Calculated results with some random noise added

A B dopant on a C site in zincblende SiC was studied in approximate HSE06, where its acceptor ionization energy (0/1-) equals 0.61 eV. Within approximate HSE06, N on O's site next to a vacancy of O in alpha-quartz SiO2 (P3221) (remark: N_O–v_O(+2) has rearranged away from the named sites; N_O–v_O(+1) has rearranged away from the named sites) is found to have an ε(2+/1+) − E_v of 0.96 eV. Within approximate HSE06, Al on Y's site next to interstitial O in cubic Y2O3 (Ia-3) is found to have an ε(0/2-) − E_v of 2.31 eV. Ge on Ga's site next to interstitial O in beta-Ga2O3 (C2/m) was studied in approximate HSE06, where its ε(1+/1-) − E_v equals 3.09 eV. Within approximate HSE06, a Mg dopant on an Al site neighboring a Be dopant on an Al site in wurtzite AlN (#186) is found to have an ε(1+/0) − E_v of 0.18 eV. Within approximate HSE06, a Sc dopant on a Zr site neighboring a F dopant on an O site in m-ZrO2 is found to have an ε(1+/0) − E_v of 0.4 eV. Within approximate HSE06, a B dopant on a Mg site neighboring an Al dopant on a Mg site in periclase (MgO) (remark: Al_Mg–B_Mg(-1) has rearranged away from the named sites; Al_Mg–B_Mg(-3) can rearrange into a lower defect; Al_Mg–B_Mg(-3) has rearranged away from the named sites; the host may rearrange around Al_Mg–B_Mg(-3); some electrons of Al_Mg–B_Mg(-3) may be the host's own; Al_Mg–B_Mg can rearrange into a lower defect) is found to have an ε(1-/3-) − E_v of 5.85 eV. Within approximate HSE06, Sn on Hf's site next to Sr on Hf's site in monoclinic HfO2 (P21/c) (remark: some electrons of Sn_Hf–Sr_Hf(-4) may be the host's own) is found to have an ε(2-/4-) − E_v of 4.82 eV. Within approximate HSE06, F at an interstitial site neighboring a Si dopant on an In site in bixbyite In2O3 (#206) (remark: the host may rearrange around Si_In–F_i(+1); Si_In–F_i(0) is lower with its parts further apart; Si_In–F_i can rearrange into a lower defect) is found to have an ε(1+/0) − E_v of 1.64 eV. Mg on Hf's site next to interstitial H in HfZrO4 (Pc) (an ordered alloy) was studied in approximate HSE06 (remark: the host may rearrange around Mg_Hf–H_i(+1)), where its ε(1+/1-) − E_v equals 0.93 eV. Within approximate HSE06, a Si-on-N antisite neighboring a Ge dopant on a Si site in beta-Si3N4 (#176) (remark: Ge_Si–Si_N can rearrange into a lower defect) is found to have an ε(3+/2+) − E_v of 1.04 eV. Within approximate HSE06, a La dopant on a Hf site neighboring a La dopant on a Hf site in hafnon (HfSiO4) is found to have an ε(1+/0) − E_v of 0.56 eV. Y on La's site next to Zr on La's site in hexagonal La2O3 (P-3m1) was studied in approximate HSE06, where its ε(1+/1-) − E_v equals 5.32 eV. Within approximate HSE06, a missing Be atom neighboring a F dopant on an O site in wurtzite BeO is found to have an ε(1+/0) − E_v of 1.57 eV. H at an interstitial site neighboring a Cl dopant on a Te site in ZnTe (#216) was studied in approximate HSE06, where its ε(2+/0) − E_v equals 0.88 eV. A missing Ca atom in cubic CaF2 was studied in approximate HSE06, where its ε(1-/2-) − E_v equals 1.75 eV.